# Values estimated by a neural network for real and hypothetical materials (not calculations)

compound & symmetry & case & functional & remark & result \\
\hline
Pd$_{2}$Ga on top of Si(110) & - & - & ML-r2SCAN & - & interfacial energy σ 0.34 J m-2 \\
Co3Ti on amorphous SiO2 & - & - & ML-r2SCAN & a learned potential made the glass & unrelaxed W$_{ad}$ 1.71 J m-2 \\
GaAs(110) [F$\bar{4}$3m] covered by ScCl$_{3}$(0001) [R$\bar{3}$] & - & - & ML-r2SCAN+rVV10 with HSE06 band edges & - & barrier height for holes going from the film to the substrate -3.69 eV \\
CuS$_{4}$ScSi & I$\bar{4}$ & neutral missing sulfur atom, under sulfur-rich conditions & ML-r2SCAN+rVV10 & - & formation enthalpy 3.10 eV \\
amorphous Si35Ge2Se46S17 & - & - & ML-r2SCAN with HSE06's shift & a learned potential made the glass; this method failed a lab check & estimated E$_{Tauc}$ 2.54 eV \\
GdZn & Pm$\bar{3}$m & (110) surface plane & ML-RPBE & - & RPBE-calculated chlorine adsorption energy ΔE_Cl* -2.42 eV \\
ZrAlBi5Rh & P-3m1 & - & ML-r2SCAN+rVV10 & - & unscreened plasma frequency 3.42 eV \\
YPd$_{3}$(110) [Pm$\bar{3}$m] with a Mg(0001) [P6$_{3}$/mmc] overlayer & - & - & ML-r2SCAN+rVV10 & this method failed a lab check & work of interfacial separation 2.98 J m-2 \\